Estimated by a model fitted to DFT

Formula & Space group & Case & Method & Remark & E(+1/+2) - E$_{VBM}$ [eV] \\
\hline
α-Al2O3 & R-3c & Ca on Al's site next to Sn on Al's site & ML-predicted DFT-HSE06 & shallow levels aren't counted & 0.32 \\